Values estimated by a neural network for possibly hypothetical materials (not first-principles results):

KHg7Bi16 (P-3) by ML-r²SCAN -> enthalpy of formation 0.0 eV atom⁻¹